Please note that all values here are machine-learned estimates of the indicated method's results, not actual calculations or measurements. Some random noise has been added.

For the binding energy (positive if they attract) (between neutral defects) of Br on O's site next to Te on O's site in bixbyite In2O3 (Ia-3), ML-estimated HSE yields -0.1 eV.
Result for the N<sub>O</sub>-Bi<sub>O</sub> associate in hexagonal lanthana (P-3m1), ML-estimated HSE level, E<sub>b</sub> (neutral pair from neutral constituents, isolated defects minus complex): 1.05 eV.
Within the ML-estimated HSE approximation, the pair binding energy (positive = bound) for neutral pair from neutral constituents for a vacancy–Co defect pair (Vac_Ga–Co_Ga) in GaN takes the value 1.5 eV.
The ML-estimated HSE binding energy (positive if they attract) (between neutral defects) for the Zr interstitial complexed with Bi on the S site in tungstenite (tungsten disulfide) (P6$_3$/mmc, No. 194) is 0.85 eV.
The ML-estimated HSE number for the complex binding energy (isolated defects minus complex) for neutral defects of Sn on Ge's site next to interstitial B in alpha-quartz GeO2 (P3121) is 1.2 eV.
